# Surrogate-model predictions for real and hypothetical materials (not first-principles results)

Calculations on La₂O₂Se(0001) on top of LaNi₂(111) with ML-r²SCAN+rVV10 (remark: this method failed a lab check) yield an ideal work of separation of 1.5 J/m2.

With ML-r²SCAN with hybrid band edges, we obtain for an a-LaO₀.₆N₀.₆/monolayer WSe₂ stack (remark: a learned potential made the glass; this method failed a lab check) a CBO (La₁O₀.₆N₀.₆ relative to WSe₂) of 1.5 eV.

With ML-r2SCAN, we obtain for MoNi₄ deposited on Ge(001) an interfacial energy per unit area (γ_int) of 0.4 J/m2.

With ML-r²SCAN+rVV10 with HSE06 band edges, we obtain for a film of Pa(110) on BaTe₃(100) (remark: this method failed a lab check) a barrier height ΦBn of 0.8 eV.

Calculations on Si in dilute solid solution in hcp W with ML-r2SCAN yield an impurity solution energy relative to its pure element of 0.4 eV.

Calculations on the Ti₂SbTe₂ bilayer with ML-r²SCAN+rVV10 (remark: this method failed a lab check) yield a W_sep of 0.38 J/m2.

With ML-r2SCAN, we obtain for Fe₁₇La₂N₃ in R3̄m a shear modulus G of 77 GPa.

Calculations on the GaAs₁₋ₓPₓ (x = 0.0625)/GaAs₀.₇₅P₀.₁₂₅Sb₀.₁₂₅ heterojunction, pseudomorphic on In₀.₀₆₂₅Ga₀.₉₃₇₅As(001) with ML-HSE06+SOC (remark: this method failed a lab check) yield a valence-band edge of GaAs₀.₉₃₇₅P₀.₀₆₂₅ above that of GaAs₀.₇₅P₀.₁₂₅Sb₀.₁₂₅ of -0.1 eV.

Calculations on ZnAg₁₄Sb in Amm2 with ML-r²SCAN+rVV10 yield a shear modulus G of 26 GPa.

With ML-r²SCAN with HSE06 band edges, we obtain for Au vacancy in AuHg2GaS4 in I-4 (remark: further charges may be stable) an ε(-/0) − Ev of 0.0 eV.

With ML-r²SCAN+rVV10, we obtain for GdBa₂Cl₇ in P2₁/c a shear modulus G of 15 GPa.

With ML-r2SCAN, we obtain for Re at the Mo position in Mo₂SiO₅ in R32 (remark: further charges may be stable) an ε(0/+) − Ev of 1.4 eV.

With ML-r2SCAN, we obtain for the (001) surface of Sc4RuAg in P4/mmm a work function φ of 3.6 eV.

Calculations on the (101) surface of Nd2Ru5O9 in I4/mmm with ML-r2SCAN yield a surface energy σ of 1.4 J/m2.

With ML-r²SCAN+rVV10, we obtain for NOPF₆ in Pa3̄ a formation energy from the elements of -2.1 eV per atom.

Calculations on Rh in dilute solid solution in Ta in Fm3̄m with ML-r2SCAN yield an impurity solution energy relative to its pure element of -1.5 eV.

With ML-r²SCAN+rVV10, we obtain for ScPd₃(111) on top of ZrSe₃(001) (remark: this method failed a lab check) an ideal work of separation of 1.5 J/m2.

With ML-r2SCAN, we obtain for Al in dilute solid solution in Pt in Fm3̄m an impurity solution energy relative to its pure element of -3.0 eV.

With ML-HSE06, we obtain for WLiKO₄ in Cc an ion-clamped dielectric constant of 2.4.

With ML-HSE06, we obtain for NaNpCl6 in C2/m a predicted bandgap of 2.4 eV.

With ML-r²SCAN+rVV10, we obtain for Fm-3m CdF2(111) on P-6m2 InSe(0001) (remark: this method failed a lab check) an ideal work of separation of 0.3 J/m2.

Calculations on a film of PrHg(110) on monoclinic HfO₂(111̄), lattice match 2 with ML-r²SCAN+rVV10 with HSE06 band edges (remark: this method failed a lab check; 4f levels left out) yield a barrier height ΦBn of 1.1 eV.

With ML-r²SCAN+rVV10 with HSE06 band edges, we obtain for Fm-3m Cu(100) on I4122 CdAs2(100), fit 2 (remark: this method failed a lab check) a barrier height ΦBn of 0.1 eV.

With ML-r²SCAN+rVV10, we obtain for BiSr₃As in Pnma a bulk modulus B0 of 32 GPa.

With ML-r²SCAN+rVV10, we obtain for Bi₇Eu₆Na₁₇Ba₅Sb₆ in P1̄ a bulk modulus B0 of 26 GPa.

Calculations on PbHfO3/LaYO3 on SrTiO3(001) with an ML model of a dielectric-dependent hybrid+SOC (remark: this method failed a lab check) yield a conduction-band edge of LaYO₃ above that of PbHfO₃ of 3.1 eV.

With ML-r2SCAN, we obtain for the (112) surface of AuIn2Al in I4/mmm a work function φ of 4.2 eV.

With ML-r2SCAN, we obtain for Rb2PdS2 in Immm a hole effective mass mp* of 1.6 mₑ.

With ML-r2SCAN, we obtain for Be5PtTe6 in P-4m2 (temperature: 300) an average LTC at 300 K excluding isotope scattering, from r2SCAN Boltzmann transport calculations of 33 W/mK.

Calculations on a (001) slab of ordered HfGa₀.₅Al₀.₅ in I4₁md with ML-r2SCAN yield a surface energy σ of 1.8 J/m2.

With ML-r2SCAN, we obtain for amorphous Co62B23La15 (remark: a learned potential made the glass) a mass density (ρ) of 7.5 g/cm³.

With ML-r²SCAN+rVV10 with HSE06 band edges, we obtain for Bi(0001) on La2SiO5(−101) (X1 oxyorthosilicate structure) a barrier height ΦBn of 3.3 eV.